Output of a DFT surrogate for known or invented materials

Calculations on Ag₉Pd₂O₈I [C2/m] with ML-r²SCAN yield an E_form (SOC) of -0.30 eV per atom. Calculations on LiAgTcF₆ [P3̄1c] with ML-r²SCAN yield an electron mass m* in the basal (ab) plane of 20.5 m_0. Calculations on RaSrMgWO₆ [F4̄3m] with ML-r²SCAN yield an estimated SOC-corrected minimum direct gap of 3.30 eV. Calculations on YBe3Tl3In2Cu9 [Cmcm] with ML-r²SCAN yield an imaginary dielectric function ε_2 (interband only) at 0.75 eV of 66.